These calculated values have been blurred a little, so none is exact

approximate HSE06 gives the Hf vacancy beside a Nb atom occupying a Hf site in monoclinic HfO2 (P21/c) (remark: Nb_Hf–v_Hf(-4) may not be converged; Nb_Hf–v_Hf(-5) may not be converged; Nb_Hf–v_Hf can rearrange into a lower defect; at or just beyond a band edge in HSE06) a -4/-5 charge-state transition energy above the VBM of 5.28 eV.

approximate HSE06 predicts that a Ti_Zr substitution beside Hf on the Zr site in monoclinic ZrO2 (P21/c) has a transition level for 0/-1 relative to the VBM of 3.52 eV.

approximate HSE06 gives a complex of Al in place of one Si atom and substitutional B on the C sublattice in 4H-SiC a transition level above valence band (+4/0) of 0.12 eV.